Estimated by a model fitted to DFT

monoclinic ZrO2, complex of Ti substituting for Zr and a single Mo atom replacing Zr at nearest-neighbour separation by ML-HSE06 (remark: shallow levels aren't counted) → thermodynamic 0/-1 level above the valence band 3.71 eV
4H-SiC in P63mc, nitrogen replacing a silicon atom beside gallium in place of one silicon atom by ML-predicted HSE06 (remark: shallow levels aren't counted) → energy of the -1/-2 transition above the valence band top 2.99 eV
α-Al2O3, single F interstitial immediately neighbouring C on the Al sublattice by surrogate HSE06 (remark: shallow levels aren't counted) → E(+2/+1) − E_VBM 0.77 eV
o-HfO2 in Pca21, Mn atom at an interstitial site beside Sc at a Hf site by ML-estimated HSE06 (remark: shallow levels aren't counted) → location of ε(+3/+2) above the valence band edge 1.74 eV
bixbyite In2O3, S on O's site next to a vacancy of In by surrogate HSE06 (remark: shallow levels aren't counted) → ε(+2/+1) − E_V 1.9 eV
HfZrO4 in Pc, Ge_Hf-Ti_Hf pair, an ordered alloy by ML-predicted HSE06 (remark: shallow levels aren't counted) → E(0/-1) − E_VBM 3.8 eV
tetragonal rutile SnO2, nearest-neighbour configuration of a single Be atom replacing Sn and a single Ca atom replacing Sn by estimated HSE06 (remark: shallow levels aren't counted) → thermodynamic charge transition level (+1/0) from the valence band 0.41 eV
silicon, first-neighbour pair formed by Pd on the Si sublattice and the Zn_Si substitutional defect by surrogate HSE06 (remark: shallow levels aren't counted) → (0/-1) level measured from the valence band maximum 0.93 eV